Estimated by a model fitted to DFT

compound & theory & remark & result \\
\hline
Rh2P(110) (Fm-3m)/CrB4(100) (Pnnm) stack & estimated r²SCAN+rVV10 & - & interface separation energy 3.65 J/m^2 \\
Fd-3m HfMo2(110) on Fm-3m K2Se(110) & estimated r²SCAN+rVV10 & this method failed a lab check: work of separation & interface separation energy 1.38 J/m^2 \\
Al(111) on top of ruthenium diboride-type OsB2(110) & estimated r²SCAN+rVV10 & this method has passed no lab check, and failed one on pairs that react & work of interfacial separation per unit area 2.73 J/m^2 \\
Pnma IrSi(011) on P4/mmm K2PtCl4(201) & estimated r²SCAN+rVV10 & this method failed a lab check: work of separation & interface separation energy 0.5 J/m^2 \\
KMgH3(110) (Pm-3m)/Mg2Sn(110) (Fm-3m) stack & estimated r²SCAN+rVV10 & - & interface separation energy 1.05 J/m^2 \\
HgI2(001) (P42/nmc)/PtS2(0001) (P-3m1) stack & estimated r²SCAN+rVV10 & - & interface separation energy 0.24 J/m^2 \\
Ta2AlC(0001) (P63/mmc)/Nb6C5(11-1) (C2/m) stack & estimated r²SCAN+rVV10 & - & interface separation energy 4.24 J/m^2 \\
CaHBr(001) (P4/nmm)/Rb2Se(110) (Fm-3m) stack & estimated r²SCAN+rVV10 & - & interface separation energy 0.18 J/m^2 \\
Pb(111) on top of rock salt-type LiF(110) & estimated r²SCAN+rVV10 & this method failed a lab check: a work of adhesion's change between two substrates & work of interfacial separation per unit area 0.31 J/m^2 \\
Pt(111) on top of ζ-Fe2N-type W2C(111) & estimated r²SCAN+rVV10 & this method has passed no lab check, and failed one on pairs that react & work of interfacial separation per unit area 4.32 J/m^2 \\
SrGa4(103) (I4/mmm)/MnIr(110) (P4/mmm) stack & estimated r²SCAN+rVV10 & - & interface separation energy 2.96 J/m^2 \\
Ir(110) (Fm-3m)/NiSi(001) (Pnma) stack & estimated r²SCAN+rVV10 & - & interface separation energy 4.76 J/m^2 \\
Rh2O3(001) (Pbcn)/MgTe2(110) (Pa-3) stack & estimated r²SCAN+rVV10 & - & interface separation energy 2.13 J/m^2 \\
ZrO2(001) (P42/nmc)/SiC(110) (F-43m) stack & estimated r²SCAN+rVV10 & - & interface separation energy 2.89 J/m^2 \\
SrNbO3(100) (Pnma)/ZnGa2O4(110) (Fd-3m) stack & estimated r²SCAN+rVV10 & this method failed a lab check: work of separation & interface separation energy 2.5 J/m^2 \\
Ni3S2(01-12) (R32)/CoGe2(111) (Cmce) stack & estimated r²SCAN+rVV10 & - & interface separation energy 2.4 J/m^2 \\